Calculated results with some random noise added

According to approximate DFT-HSE06, the La-Zn pair (La(Al)–Zn(Al)) in sapphire (Al2O3) (remark: La_Al–Zn_Al(+3) may not be converged; the host may rearrange around La_Al–Zn_Al(+2); the host may rearrange around La_Al–Zn_Al(+3)) has a (3+/2+) defect level above the top of the valence band of 0.26 eV. According to approximate DFT-r2SCAN, B hopping between interstitial positions in SiC in P63mc (4H, 1+ charge state) has a migration barrier in the (0 0 1) plane of 0.81 eV. According to approximate DFT-HSE06, Ta hopping between interstitial positions in ZnO (zinc oxide) in P63mc (wurtzite, 5+ charge state) (remark: In r2SCAN a form with the displaced host atom further from the guest, or the host further rearranged, lies up to 0.8 eV below the lowest compact form) has a migration barrier in the (0 0 1) plane of 1.8 eV. According to approximate DFT-HSE06, the Li-O pair (Li(Al)–O(N)) in wurtzite AlN has a binding energy (neutral defects, energy released on pairing) of 5.86 eV. According to approximate DFT-HSE06, the C-Ti pair (C(Si)–Ti(Si)) in β-Si3N4 has a binding energy (neutral defects, energy released on pairing) of 0.26 eV. According to approximate DFT-HSE06, the In-vacancy pair (In(Sn)–V(O)) in α-SnO has a binding energy (p-type limit, EF = Ev, energy released on pairing) of 0.66 eV. At the approximate DFT-HSE06 level, the Zn-vacancy pair (Zn(In)–V(In)) in bixbyite In2O3 in Ia-3 (remark: the host may rearrange around Zn_In–v_In(0)) shows a (0/-) defect level above the top of the valence band of 1.89 eV. At the approximate DFT-r2SCAN level, Cl migration by the vacancy mechanism in BeO in P63mc (wurtzite, on O's site, paired with a vacancy of O, charge +1) (remark: At the highest saddle the closed shell isn't the lowest electronic state) shows a migration barrier in the (0 0 1) plane of 5.9 eV.